Approximate values: calculated results with some random noise added.

Estimated electron barrier for P63/mmc La (0001)/P-4m2 HgCdTe2 (112) [zincblende (110)] (remark: this method failed a lab check: a barrier's change between two metals on one substrate) (approximate r²SCAN+rVV10 with HSE06 band edges): about -1.13 eV.
For V2Ga5 on InGaP2(001) (remark: this method failed its lab check), the electron barrier at the approximate r²SCAN with HSE06 band edges level of theory is about 0.82 eV.
Here the electron barrier for P63/mmc NiAs (10-10)/P63/mmc GaSe (0001) (remark: this method failed a lab check: a barrier's change between two metals on one substrate) is given by approximate r²SCAN+rVV10 with HSE06 band edges as about 1.10 eV.
Approximate r²SCAN+rVV10 with HSE06 band edges electron barrier for Ni (001) on a lithiophosphate-structured Li3PO4 (110) substrate: about 4.21 eV.
The value we adopt for the approximate r²SCAN with HSE06 band edges electron barrier of the F-terminated diamond (111)–NbCr2 interface (remark: this method failed its lab check) is about 0.33 eV.
